According to an ML model of the study of adsorption in HSE06 (starting from r2SCAN's structures), the (110) surface of KRb3MnHg3Te6 in P-43m has an adsorption energy of CO by HSE06 of -0.16 eV.

At the ML-r2SCAN+rVV10 level, a-(Ta2O5)0.636(La2O3)0.182(GeO2)0.182 (remark: a learned potential made the glass) shows a Young's modulus of 85 GPa.

According to ML-r2SCAN, La3Co2In3 in C2/m has a plasma frequency of 2.50 eV.

At the ML model of a dielectric-dependent hybrid + SOC level, Ba0.5Sr0.5HfO3/KTaO3 on AgTa0.25Sb0.75O3(001) (remark: this method failed a lab check) shows a hole barrier from the first layer into the second of 0.02 eV.

At the ML-r2SCAN level, the Rh2Ge/CdZnTe2(110) metal-semiconductor junction shows an interface energy of 0.93 J/m².

According to ML-r2SCAN with HSE06 band edges, a substitutional chlorine impurity at the oxygen site (Cl_O) in HfMo2O8 in C2/c (in the growth limit that most favours this defect) (remark: further charges may be stable) has a formation energy with Fermi level in mid gap of 0.67 eV.

At the ML-HSE06 level, a (11-20) slab of BaMoSO7 in P-3m1 (from the bulk band edges) shows an ionization potential of 8.52 eV.

According to ML-r2SCAN with HSE06 band edges, the Ca2N/AlGaN2(000-1) metal-semiconductor junction (remark: this method failed a lab check) has an electron barrier of 2.66 eV.

At the ML-r2SCAN level, Ir2Sn3 in R-3c shows a predicted band gap of 0.00 eV.

At the ML-r2SCAN level, a crystalline Mo3VC4 gate on a-HfSiO4 (remark: a learned potential made the glass) shows a unrelaxed work of separation of 0.70 J/m².

According to ML-HSE06, a (120) slab of RbAlSiO4 in Pna2_1 (from the bulk band edges) has an ionization potential of 7.78 eV.

At the ML-HSE06 + SOC level, Si/Ge0.9375Sn0.0625 on Si0.90625Ge0.09375(001) (remark: this method failed a lab check) shows an electron barrier from the first layer into the second of 0.40 eV.

At the ML-r2SCAN with hybrid band edges level, an a-Sn0.9Ta0.1Te2.05/GaN gate stack (remark: a learned potential made the glass; this method failed a lab check) shows an electron barrier of 0.61 eV.

At the ML-r2SCAN level, the WRh3/Si(111) metal-semiconductor junction, with interfacial O shows an interface energy of -1.76 J/m².

According to an ML model of the study of a defect (r2SCAN, against HSE06's band edges), interstitial H in ZnCN2 in I-42d (remark: further charges may be stable) has a defect's formation energy in mid-gap, under the growth that favours it of 1.78 eV.

According to an ML model of the study of adsorption in HSE06+D4 (starting from r2SCAN's structures), a (0001) slab of Sc4Pd3Au in R-3m has an adsorption energy of CH3 by HSE06+D4 of 0.12 eV.